Wherever a method is named below, the value is a machine-learned estimate of what it would give, not a calculation or measurement. Some random noise has been added.

According to surrogate r2SCAN+rVV10, the work of separation after relaxation for the RuAl(110)/NiGe(011) (MnP structure) stack with a sheet density of 1.3e15 H atoms per cm² between the layers (remark: this method has passed no lab check, and failed one on pairs that react) equals 1.5 J/m².
With the surrogate HSE06 functional, the defect-defect binding energy for interstitial Zr and Mn at an interstitial site side by side in AlAs (F-43m) (remark: all defects neutral) works out to 1.3 eV.
For Bi occupying one Si site immediately neighbouring an extra B atom between lattice sites in SiGe (remark: all defects neutral), the defect-pair binding energy at the surrogate HSE06 level of theory is 0.4 eV.
With exchange and correlation described by surrogate r2SCAN, the relaxed separation energy per unit area for a film of Ga(010) on rutile-type TiO2(110) with an amount of S equivalent to 3/4 ML at the interface (remark: not checked against measurements) is 0.60 J/m².
We consider a dopant-vacancy complex of composition Te3SiV in Ge, for which the surrogate HSE06 total association energy (energy released when the vacancy and all dopants come together, all species neutral) is 6.4 eV.
Based on surrogate r2SCAN, the dopant segregation energy (positive if the dopant prefers the semiconductor interior to every interface site) for the Ni interstitial at the buried interface of amorphous Y0.6B0.4O1.5-covered Si(001) (remark: an idealized interface; a learned potential made the glass) is estimated at -0.32 eV.
At the surrogate HSE06 level, the binding energy of the added interstitial for the defect in Ge made by adding the Cl_i defect to a cluster of two Te substituted next to a vacancy (remark: all defects neutral) is 2.74 eV.
If you need the neutral-state binding energy for a complex of an extra S atom on the monolayer and an extra Co atom on the monolayer at nearest-neighbour separation in monolayer WS2, surrogate HSE06 gives 2.8 eV.
Within the surrogate r2SCAN approximation, the dopant segregation energy (best interface site relative to the semiconductor interior, negative if the interface is preferred) for a single W interstitial at the boundary between Si(001) and a film of amorphous Al2Ti2O7 (remark: an idealized interface; a learned potential made the glass) takes the value -0.2 eV.
Turning to Au(111) on Nb-ended aluminium diboride-type NbB2(0001) with 7.0e14 F atoms per square centimetre trapped beneath the film (remark: not checked against measurements), the surrogate r2SCAN work of separation after relaxation amounts to 1.17 J/m².
We report the surrogate r2SCAN relaxed work of separation (impurity left on the energetically preferred surface) for an interface holding an amount of O equivalent to 1/4 ML between Nb(110) and CaF2(111) (fluorite structure) (remark: not checked against measurements) as 0.7 J/m2.
The surrogate r2SCAN prediction for the interfacial work of separation of the In(101)/wurtzite-type ZnO(11-20) stack with an amount of C equivalent to 3/4 ML between the layers (remark: not checked against measurements) is 0.0 J/m².
Surrogate HSE06 binding energy for an extra O atom between lattice sites next to a single Te atom replacing Ge in germanium (remark: all defects neutral): about 0.8 eV.
The predicted relaxed separation work for the Cu(111)/B-ended aluminium diboride-type HfB2(0001) interface after the addition of H at 5.2 atoms per nm² (remark: not checked against measurements), using surrogate r2SCAN, is 2.1 J/m2.
Checked the surrogate HSE06 overall binding energy for a vacancy whose nearest neighbours include two Te and one Be in germanium (remark: all defects neutral) and got about 5.2 eV.
